This document contains no calculations or measurements, only machine-learned estimates of what each named method would give. Some random noise has been added.

Estimated segregation energy (best interface site versus semiconductor bulk, negative values favour pile-up) for the molybdenum (bcc)/SiGe(100) heterointerface hosting N on a host lattice site (remark: an idealized interface) (ML-predicted DFT-r2SCAN): -3.2 eV.
[ML-predicted DFT-r2SCAN] The interface segregation energy for Zn on a host lattice site where Ti$_{3}$Ga (relaxed from COD 1523233) meets silicon(111) (remark: an idealized interface) is -1.7 eV.
For a single Mg atom replacing Si in the interfacial region of IrSn$_{2}$/SiGe(100) (remark: an idealized interface), the interfacial segregation energy expected from ML-predicted DFT-r2SCAN is about -3.2 eV.
The ML-predicted DFT-r2SCAN data give the bulk-to-interface segregation energy for the Al-on-Si substitution placed at the PdGa$_{5}$-on-silicon(100) interface (remark: an idealized interface) as about -1.6 eV.
The ML-predicted DFT-r2SCAN value of the segregation energy for the Na interstitial at the interface of amorphous silica on SiGe$_{3}$(001) (remark: an idealized interface; a learned potential made the glass) is -3.7 eV.
ML-predicted DFT-r2SCAN puts the segregation energy (minimum dopant energy over interface sites minus its energy within the semiconductor) for interstitial Mn at the boundary between SiGe(110) and a film of palladium silicide (remark: an idealized interface) at -2.2 eV.
[ML-predicted DFT-r2SCAN] The segregation energy per atom (most stable interface position minus a position inside the semiconductor) for a single Ag interstitial at the junction of amorphous Y$_{0.6}$B$_{0.4}$O$_{1.5}$ and silicon(100) (remark: an idealized interface; a learned potential made the glass) is -1.2 eV.
Based on ML-predicted DFT-r2SCAN, the bulk-to-interface transfer energy (dopant energy at the best interface site minus that in the semiconductor) for substitutional P at the boundary between SiGe(100) and a film of tantalum carbide (rock salt) (remark: an idealized interface) is estimated at -1.6 eV.
For the amorphous AlLaO$_{3}$/germanium(100) heterointerface hosting As occupying one Ge site (remark: an idealized interface; a learned potential made the glass), ML-predicted DFT-r2SCAN gives the solute segregation energy (energy with the dopant at its preferred interface site less that with it in the semiconductor) as -0.69 eV.
For interstitial Ru at the interface of germanium(110) with an overlayer of europium disilicide (remark: an idealized interface), the ML-predicted DFT-r2SCAN segregation energy (dopant energy at the best interface site minus that inside the semiconductor) is -3.7 eV.
For the segregation energy (energy change on moving the dopant from inside the semiconductor to its most stable interface site) for one As atom in place of a host Si atom at the interface of silicon(111) with an overlayer of cadmium (remark: an idealized interface), the ML-predicted DFT-r2SCAN value is -0.6 eV.
